At the ML-HSE06 with spin–orbit coupling level, a Sn0.09375Ge0.90625/Al0.9375Ga0.0625As0.9375Sb0.0625 heterostructure, strained to In0.375Ga0.625As (001) (remark: this method failed a lab check) shows a valence band step from Al0.9375Ga0.0625As0.9375Sb0.0625 to Ge0.90625Sn0.09375 of 1.04 eV. According to ML-r²SCAN, HfGaAl (#74) has a ΔHf of -0.51 eV/atom. According to ML-r2SCAN+rVV10, TlPbCdBr5 (P21/c) has a mh* of 2.02 m_0. According to ML-r2SCAN and r2SCAN+rVV10, LaSbTe2S (R3m) has a high-frequency dielectric constant of 14.2. According to ML-r2SCAN+rVV10 with HSE06 band edges, trigonal Sm2O2S (0001)/cubic InSb (110) (remark: 4f levels left out) has a valence band step from InSb to Sm2O2S of -1.90 eV. According to ML-r²SCAN, amorphous zinc lanthanum oxide (Zn0.69La0.31O1.155) (remark: a learned potential made the glass) has a static relative permittivity of 17.4. At the ML-HSE06 level, Cu2SnSe2S (#9) shows a ΔHf of -0.39 eV/atom. According to ML-HSE06, amorphous Si35.06Sr1.88Ti0.75O39.87N22.43 (remark: a learned potential made the glass) has an estimated gap with tail states of 3.57 eV. According to ML-r²SCAN, Li9Mg2Ag3O8 (#137) (at 300 K) has a κ_lat without phonon-isotope scattering of 3.6 W m-1 K-1. According to ML-r2SCAN+rVV10 with HSE06 band edges, cubic KBr (110)/AlGaSe2 (101) (I-42d) has a valence band step from AlGaSe2 to KBr of -2.55 eV. At the ML-r2SCAN+rVV10 level, C16H12N8S2 (#2) shows an electron band mass of 5.0 m_0. According to ML-r2SCAN with HSE06's shift, amorphous Si38.8Ca3.4O11.6N46.3 (remark: a learned potential made the glass; this method failed a lab check) has an estimated optical band gap Eg from the Tauc plot of 4.71 eV. According to ML-r2SCAN+rVV10, tetragonal Sn (100)/WC-type MoP (10-11) (remark: this method failed a lab check) has a W_sep of 2.28 J/m2. At the ML-r2SCAN+rVV10 level, Ba2PaScBi4 (#10) shows an electron band mass of 1.11 m_0. At the ML-r²SCAN level, a dilute Rh solute in Mn (#229) shows a solution energy referenced to the solute's elemental chemical potential of -0.89 eV. At the ML-HSE06 level, Rb4Mg2OS3 (#8) shows a ΔHf of -1.46 eV/atom. At the ML-r²SCAN level, a (001)-oriented Sr6Sn5N2 surface (#59) shows a γ_surf of 0.61 J/m2. At the ML-r2SCAN+U and HSE06 level, Al3Cu2Ge3Mo3O20 (P42nm) shows a high-frequency dielectric constant of 5.32. At the ML-r2SCAN+U level, Ra2VO2(BO3) (#147) (remark: without LO-TO splitting) shows a highest-frequency Γ mode without LO–TO splitting of 1205 cm⁻¹. At the ML-HSE06 level, amorphous As-Se-Ga-Te-Sb (18 at.% Se, 9 at.% Ga, 4 at.% Te and 3 at.% Sb, balance As) (remark: a learned potential made the glass) shows an estimated bandgap energy with band tails omitted of 1.67 eV. At the ML-r2SCAN+rVV10 with HSE06 band edges level, W (110)/C (110) (diamond type) shows an Ec − EF at the interface of 4.09 eV. According to ML-HSE06, Al on Mg's site in Mg5Se4S (Immm) (remark: further charges may be stable) has a charge-state transition level (+/0) referenced to the VBM of 2.61 eV. According to ML-HSE06, a (11-28)-oriented Ca2BiCl surface (#194) (from the bulk band edges) has an ionisation energy of 3.73 eV. According to ML-r²SCAN, a (101)-oriented CaIn surface (#139) has an electron work function of 3.15 eV.